Estimates for ideal, clean interfaces

rhombohedral PtTe(0001) on cubic SrO(100) / ML-estimated r2SCAN+rVV10 (remark: this method failed a lab check: work of separation) / work of separation 0.56 J/m2
cubic Fe(110) on cubic PbSe(110) / ML-estimated r2SCAN+rVV10 (remark: this method failed a lab check: work of separation) / work of separation 1.79 J/m2
monoclinic CuAl(10-1) on WC-type ZrTe(10-10) / ML-estimated r2SCAN+rVV10 / work of separation 0.94 J/m2
cubic KZnF3(100) on palmierite-type Ba3P2O8(0001) / ML-estimated r2SCAN+rVV10 / work of separation 0.51 J/m2
rhombohedral Sb(0001) on orthorhombic HfSi2(001) / ML-estimated r2SCAN+rVV10 / work of separation 0.77 J/m2
ScB2(10−11)–Sc(0001) interface / ML-estimated r2SCAN+rVV10 (remark: this method has passed no lab check, and failed one on pairs that react) / work of separation 3.09 J/m2
trigonal TiTe2(0001) on CsCl-type TiRe(110) / ML-estimated r2SCAN+rVV10 / work of separation 2 J/m2
A15 W(100) on cubic TiW(100) [bcc (100)] / ML-estimated r2SCAN+rVV10 / work of separation 5.2 J/m2
orthorhombic NiSi(001) on CsCl-type YAg(100) / ML-estimated r2SCAN+rVV10 / work of separation 3.82 J/m2
P6/mmm LaCu2(0001) on P-62m Pd2Ge(11-21) / ML-estimated r2SCAN+rVV10 / work of separation 2.48 J/m2
cubic La(111) on wurtzite-stannite Cu2MgSiS4(010) / ML-estimated r2SCAN+rVV10 (remark: this method failed a lab check: work of separation) / work of separation 1.41 J/m2
cubic SrS(100) on L-Mg2NF(101) / ML-estimated r2SCAN+rVV10 / work of separation 0.51 J/m2
P4/mmm NbRu(101) on Fd-3m SrPd2(100) / ML-estimated r2SCAN+rVV10 / work of separation 2.91 J/m2
face-centered cubic Al(110) on double perovskite Ca3WO6(010) / ML-estimated r2SCAN+rVV10 (remark: this method failed a lab check: work of separation) / work of separation 1.66 J/m2
orthorhombic Ta3S2(010) on cubic AlP(110) / ML-estimated r2SCAN+rVV10 (remark: this method failed a lab check: work of separation) / work of separation 0.25 J/m2
monoclinic CuAl(001) on orthorhombic Pd2B(010) / ML-estimated r2SCAN+rVV10 / work of separation 2.79 J/m2